Surrogate-model predictions

- θ-Al2O3, diffusion of O-site Br via O vacancies, +1 charge state: ML-DFT (r2SCAN) migration barrier 4.25 eV
- HfO2 in Pca21, S on O's site next to Ta on Hf's site: estimated hybrid DFT (HSE06) (remark: shallow levels aren't counted) transition level above valence band (-1/-2) 5.17 eV
- 4H-SiC, P_Si-Va_C complex: ML-hybrid DFT (HSE06) binding energy (positive if they attract) (Fermi level at the conduction band's bottom) 2.44 eV